At the ML-r2SCAN+rVV10 level, CoS3TlU (Cmcm) (remark: without LO-TO splitting) shows a top optical phonon of 327 cm-1.

According to ML-HSE06, F on O's site in BaSi2O5 (Pnma) (remark: further charges may be stable) has a transition level above valence band (0/-1) of 5.4 eV.

According to ML-HSE06 with spin–orbit coupling, Si0.28125Ge0.71875/Si0.40625Ge0.59375 on Si(001) (remark: this method failed a lab check) has a hole barrier from the first layer into the second of 0.1 eV.

At the ML-r2SCAN with hybrid band edges level, the InSb/amorphous Si0.8Ba0.2O1.8 interface (remark: a learned potential made the glass; this method failed a lab check) shows an electron barrier of 4.1 eV.

According to ML-r2SCAN+rVV10 with HSE06 band edges, the Cu(001)/NaF(001) interface has an electron barrier of 4.0 eV.

According to ML-r2SCAN, ordered ZnTe0.75S0.25 (P-43m) has a mean linear thermal expansion at 300 K of 9 ppm/K.

At the ML model of a dielectric-dependent hybrid with spin–orbit coupling level, β-In0.5Ga1.5O3/β-Ga2O3 on β-Al0.5In0.25Ga1.25O3(−201) (remark: this method failed a lab check) shows a hole barrier from the first layer into the second of 0.3 eV.

According to an ML model of a dielectric-dependent hybrid with spin–orbit coupling, the Bi0.5La0.5ScO3/CaSnO3 heterojunction (substrate: SrTiO3(001)) (remark: this method failed a lab check) has an electron barrier from the first layer into the second of -0.3 eV.

According to ML-HSE06, La4O5PdSe (R-3m) has a predicted band gap of 1.7 eV.

At the ML-PBEsol level, Be2NbRh3 (Imma) shows a shear modulus of 97 GPa.

According to ML-r2SCAN, Gd3HfO9Ti2 (P-1) has a mean electron mass of 6 m_e.

According to ML-r2SCAN, a crystalline Mo3Ta/amorphous ZrO2 gate stack, interfacial oxygen 7 nm⁻² (remark: a learned potential made the glass; this method failed a lab check) has an effective work function of 4.2 eV.

According to ML-r2SCAN, AgO3Ta (Cmcm) has a mean electron mass of 0.5 m_e.

At the ML-r2SCAN+rVV10 level, a stack of two InGaTe3 monolayers (remark: this method failed a lab check) shows a work of separation of 0.25 J/m².

According to ML-r2SCAN, LaRhSi3Sr (Fmmm) has a plasma frequency of 2.6 eV.

According to ML-r2SCAN, the CsS2Tb (10-14) surface (R-3m) (remark: 4f levels left out) has an ionization energy of 4.5 eV.